Learned estimates of DFT results for real and hypothetical materials (not simulated directly):

- a-Zr-Ti (26 at.% Ti, balance Zr): ML-r2SCAN (remark: a learned potential made the glass; the modulus is about 15% above a fully relaxed glass's) elastic modulus 66 GPa
- amorphous Fe29Sn7Se32Te32: ML-r2SCAN+rVV10 (remark: a learned potential made the glass) elastic modulus 26.6 GPa
- amorphous Ag53La18Te16Sn13 oxide: ML-r2SCAN+rVV10 (remark: a learned potential made the glass) elastic modulus 60 GPa
- non-crystalline hafnium aluminum tantalum oxide (Al/(Hf+Al+Ta) = 0.38, Ta/(Hf+Al+Ta) = 0.17): ML-r2SCAN+rVV10 (remark: a learned potential made the glass) elastic modulus 143 GPa
- non-crystalline Ni-Si-B (32 at.% Si and 22 at.% B, balance Ni): ML-r2SCAN (remark: a learned potential made the glass; the modulus is about 15% above a fully relaxed glass's) elastic modulus 160 GPa
- amorphous Al83La17 oxide: ML-r2SCAN+rVV10 (remark: a learned potential made the glass) elastic modulus 126 GPa
- non-crystalline yttrium hafnium oxide (Hf/(Y+Hf) = 0.43): ML-r2SCAN+rVV10 (remark: a learned potential made the glass) elastic modulus 127 GPa
- non-crystalline Se-La (23 at.% La, balance Se): ML-r2SCAN+rVV10 (remark: a learned potential made the glass) elastic modulus 29.0 GPa
- non-crystalline phosphorus scandium oxide (Sc/(P+Sc) = 0.43): ML-r2SCAN+rVV10 (remark: a learned potential made the glass) elastic modulus 69 GPa
- non-crystalline IGTO (In:Sn:Ga = 58:27:15): ML-r2SCAN+rVV10 (remark: a learned potential made the glass) elastic modulus 115 GPa
- a-Ti-Zr-Hf (31 at.% Zr and 10 at.% Hf, balance Ti): ML-r2SCAN (remark: a learned potential made the glass; the modulus is about 15% above a fully relaxed glass's) elastic modulus 74 GPa
- amorphous W72Fe28 oxynitride with 16% N: ML-r2SCAN+rVV10 (remark: a learned potential made the glass) elastic modulus 60 GPa
- non-crystalline Nb-Ta-O (cation ratio Nb:Ta = 92:8): ML-r2SCAN+rVV10 (remark: a learned potential made the glass) elastic modulus 66 GPa
- non-crystalline B-Na-Hf (19 at.% Na and 18 at.% Hf, balance B): ML-r2SCAN (remark: a learned potential made the glass; the modulus is about 15% above a fully relaxed glass's) elastic modulus 99 GPa
- amorphous Nb56La44 oxide: ML-r2SCAN+rVV10 (remark: a learned potential made the glass) elastic modulus 75 GPa
- non-crystalline zirconium hafnium silicon oxide (Zr0.42Hf0.33Si0.25O2): ML-r2SCAN+rVV10 (remark: a learned potential made the glass) elastic modulus 118 GPa
- amorphous Ga21Sc17Se43S19: ML-r2SCAN+rVV10 (remark: a learned potential made the glass) elastic modulus 40.2 GPa
- non-crystalline titanium lanthanum oxide (La/(Ti+La) = 0.36): ML-r2SCAN+rVV10 (remark: a learned potential made the glass) elastic modulus 102 GPa
- amorphous Ni66P21N13: ML-r2SCAN (remark: a learned potential made the glass; the modulus is about 15% above a fully relaxed glass's) elastic modulus 124 GPa
- a-Mo-W-Si-B (27 at.% W, 21 at.% Si and 5 at.% B, balance Mo): ML-r2SCAN (remark: a learned potential made the glass; the modulus is about 15% above a fully relaxed glass's) elastic modulus 213 GPa
- non-crystalline Co-B-C (37 at.% B and 12 at.% C, balance Co): ML-r2SCAN (remark: a learned potential made the glass; the modulus is about 15% above a fully relaxed glass's) elastic modulus 218 GPa
- non-crystalline S-Se-Ga (41 at.% Se and 17 at.% Ga, balance S): ML-r2SCAN+rVV10 (remark: a learned potential made the glass) elastic modulus 17.5 GPa
- non-crystalline hafnium lithium tellurium oxide (Li/(Hf+Li+Te) = 0.15, Te/(Hf+Li+Te) = 0.15): ML-r2SCAN+rVV10 (remark: a learned potential made the glass) elastic modulus 114 GPa
- non-crystalline HfAlON (31.3 at.% Hf, 4.7 at.% Al, 53.2 at.% O and 10.9 at.% N): ML-r2SCAN+rVV10 (remark: a learned potential made the glass) elastic modulus 160 GPa
- non-crystalline SiAlYON (28.6 at.% Si, 4.5 at.% Al, 4.1 at.% Y, 48.4 at.% O and 14.5 at.% N): ML-r2SCAN+rVV10 (remark: a learned potential made the glass) elastic modulus 110 GPa
- amorphous Al63Ba30Nb7 oxide: ML-r2SCAN+rVV10 (remark: a learned potential made the glass) elastic modulus 73 GPa
- non-crystalline GeAlLaBON (26.5 at.% Ge, 6 at.% Al, 4 at.% La, 3.6 at.% B, 32.9 at.% O and 27 at.% N): ML-r2SCAN+rVV10 (remark: a learned potential made the glass) elastic modulus 105 GPa
- non-crystalline Se-Sb-Si (24 at.% Sb and 11 at.% Si, balance Se): ML-r2SCAN+rVV10 (remark: a learned potential made the glass) elastic modulus 16.2 GPa
- non-crystalline titanium hafnium oxide (Ti0.66Hf0.34O2): ML-r2SCAN+rVV10 (remark: a learned potential made the glass) elastic modulus 132 GPa
- amorphous Al51Zr26Hf23 oxide: ML-r2SCAN+rVV10 (remark: a learned potential made the glass) elastic modulus 149 GPa
- non-crystalline S-Sn-Te (36 at.% Sn and 22 at.% Te, balance S): ML-r2SCAN+rVV10 (remark: a learned potential made the glass) elastic modulus 25.4 GPa
- a-Ta-Si (26 at.% Si, balance Ta, 1.910 g/cc): ML-r2SCAN+rVV10 (remark: a learned potential made the glass) elastic modulus 179 GPa